Rough figures, taken from calculations and perturbed at random

Formula & Symmetry & System & Theory & Remark & Result \\
\hline
3C-SiC & - & carbon in place of one silicon atom paired with a vacancy on the silicon site & approximate HSE06 & C_Si–v_Si can rearrange into a lower defect; v_Si can rearrange into a lower defect & defect-pair binding energy for C_Si(0) + v_Si(0) → C_Si–v_Si(0) 0.61 eV \\
HfSiO4 & I41/amd & complex of La on the Hf site and a Ti atom occupying a Hf site & approximate HSE06 & - & charge-conserving binding energy for La_Hf(-1) + Ti_Hf(-1) → La_Hf–Ti_Hf(-2) 0.11 eV \\
MgO & Fm-3m & Ga on Mg's site next to a vacancy of O & approximate HSE06 & - & binding energy for Ga_Mg(+1) + v_O(+1) → Ga_Mg–v_O(+2) -0.37 eV \\
alpha-Al2O3 & - & Ge at a site normally held by Al as a nearest neighbour of the Y_Al substitutional defect & approximate HSE06 & - & complex binding energy for total charge +1 -0.01 eV \\
beta-Ga2O3 & C2/m & nearest-neighbor pair of Ca at a Ga site and C at an O site & approximate HSE06 & - & binding energy (positive if they attract) (C_O(-1) + Ca_Ga(-1) → C_O–Ca_Ga(-2)) -1.09 eV \\
monoclinic ZrO2 & P21/c & Y replacing a Zr atom beside substitutional Mg on the Zr sublattice & approximate HSE06 & the host may rearrange around Mg_Zr–Y_Zr(+2); the host may rearrange around Mg_Zr(+1); the host may rearrange around Y_Zr(+1) & fixed-charge binding energy (q = +2) 0.5 eV \\
zinc-blende GaAs & - & Ga on As's site next to Ga on As's site & approximate HSE06 & - & binding energy of the pair in charge state -1 0.24 eV \\
bixbyite In2O3 & - & H_i interstitial beside a Mo_In substitution & approximate HSE06 & - & binding energy (attraction positive) for Mo_In(+3) + H_i(+1) → Mo_In–H_i(+4) -0.65 eV \\
wurtzite GaN & - & Si occupying one Ga site adjacent to one F atom in an interstitial position & approximate HSE06 & Si_Ga–F_i(+2) can rearrange into a lower defect; F_i can rearrange into a lower defect & binding energy (positive if they attract) (Si_Ga(+1) + F_i(+1) → Si_Ga–F_i(+2)) -0.5 eV \\
baddeleyite-type HfO2 & - & complex of one Cu atom in an interstitial position and La substituting for Hf at nearest-neighbour separation & approximate HSE06 & - & complex binding energy with E_F at the conduction band's bottom 0.68 eV \\
crystalline InGaZnO4, with Ga and Zn ordered in rows & - & 1NN complex of a vacant In site with Hf on the In sublattice & approximate HSE06 & Hf_In–v_In can rearrange into a lower defect; the host may rearrange around v_In(0) & neutral binding energy 2.15 eV \\
α-quartz SiO2 & - & nearest-neighbour configuration of the Na interstitial and the Ga-on-Si substitution & approximate HSE06 & - & complex binding energy, Ga_Si(-1) + Na_i(+1) → Ga_Si–Na_i(0) 1.29 eV \\
wurtzite AlN & - & C on N's site next to Zr on Al's site & approximate HSE06 & C_N–Zr_Al(+4) may not be converged & pair binding energy at total charge +4 -0.72 eV \\
diamond cubic Si & Fd-3m & nearest-neighbour configuration of C occupying one Si site and the Sn-on-Si substitution & approximate HSE06 & - & binding energy for E_F pinned at the conduction band's bottom 0.28 eV \\
diamond & - & complex of P at a C site and a vacant C site & approximate HSE06 & - & energy lowering upon pairing, P_C(+1) + v_C(-2) → P_C–v_C(-1) 9.69 eV \\
zinc-blende SiGe & F-43m & phosphorus replacing a silicon atom paired with interstitial oxygen, an ordered alloy & approximate HSE06 & P_Si–O_i(+1) can rearrange into a lower defect; P_Si(+1) can rearrange into a lower defect & energy released by the reaction P_Si(+1) + O_i(0) → P_Si–O_i(+1) 0.28 eV \\
HfZrO4 & Pc & nearest-neighbor pair of an O atom at an interstitial site and Ta in place of one Hf atom, an ordered alloy & approximate HSE06 & the host may rearrange around Ta_Hf–O_i(-7); Ta_Hf–O_i(-7) may not be converged; some electrons of Ta_Hf–O_i(-7) may be the host's own; Ta_Hf(-5) may not be converged & energy released by the reaction Ta_Hf(-5) + O_i(-2) → Ta_Hf–O_i(-7) -0.78 eV \\
orthorhombic Si2N2O & - & complex of a C_N substitution and a N_O substitution & approximate HSE06 & - & neutral binding energy -0.06 eV \\
bulk 2H-WS2 & - & Mo on W's site next to N on S's site & approximate HSE06 & - & energy gain upon Mo_W(0) + N_S(-1) → Mo_W–N_S(-1) -0.28 eV \\
wurtzite ZnO & - & complex of substitutional Sn on the Zn site and interstitial H at nearest-neighbour separation & approximate HSE06 & Sn_Zn–H_i(+3) is lower with its parts further apart & binding energy (attraction positive) for Sn_Zn(+2) + H_i(+1) → Sn_Zn–H_i(+3) -0.99 eV \\
bulk 2H-WSe2 & - & one P atom in place of a host Se atom paired with the W monovacancy at nearest-neighbour distance & approximate HSE06 & P_Se–v_W(-3) may not be converged; P_Se–v_W can rearrange into a lower defect & charge-conserving binding energy for P_Se(-1) + v_W(-2) → P_Se–v_W(-3) -0.47 eV \\
diamond-cubic Ge & - & boron on the germanium site next to sulfur on the germanium site & approximate HSE06 & - & binding energy (positive if they attract) (B_Ge(-1) + S_Ge(+1) → B_Ge–S_Ge(0)) 0.3 eV \\
ZrSiO4 & I41/amd & Al occupying one Si site next to N on the O sublattice & approximate HSE06 & - & reaction energy gain for Al_Si(-1) + N_O(-1) → Al_Si–N_O(-2) -0.33 eV \\
zinc-blende GaP & - & first-neighbour pair formed by substitutional Cd on the Ga site and substitutional S on the P site & approximate HSE06 & - & binding energy of the pair in charge state 0 0.87 eV \\
CuAu-type InGaAs2 & - & tellurium on the arsenic site paired with a missing arsenic atom, an ordered alloy & approximate HSE06 & - & fixed-charge binding energy for Te_As(+1) + v_As(+1) → Te_As–v_As(+2) -0.45 eV \\
fluorite CaF2 & - & O_F substitutional defect adjacent to Na occupying one Ca site & approximate HSE06 & the host may rearrange around Na_Ca–O_F(0) & binding energy (positive if they attract) (between neutral defects) 2.2 eV \\
zinc-blende InP & - & Be atom occupying an In site paired with Si at an In site & approximate HSE06 & - & E_B (neutral) 2.08 eV \\
tetragonal rutile SnO2 & - & Ta on Sn's site next to a vacancy of O & approximate HSE06 & - & binding energy of the neutral pair -0.21 eV \\
rutile GeO2 & P42/mnm & interstitial H beside a missing Ge atom & approximate HSE06 & v_Ge–H_i can rearrange into a lower defect; v_Ge can rearrange into a lower defect & association energy for v_Ge(-3) + H_i(+1) → v_Ge–H_i(-2) 2.96 eV \\
rhombohedral LaAlO3 & R-3c & Hf in place of one Al atom next to a N atom occupying an O site & approximate HSE06 & - & defect-pair binding energy for Hf_Al(+1) + N_O(-1) → Hf_Al–N_O(0) 0.37 eV \\
zinc-blende ZnS & F-43m & nearest-neighbour pair of an empty Zn lattice site and the Ag-on-Zn substitution & approximate HSE06 & Ag_Zn–v_Zn(+1) can rearrange into a lower defect; the host may rearrange around Ag_Zn–v_Zn(+1); Ag_Zn–v_Zn can rearrange into a lower defect; the host may rearrange around v_Zn(+1) & pair binding energy (Ag_Zn(0) + v_Zn(+1) → Ag_Zn–v_Zn(+1)) 0.35 eV \\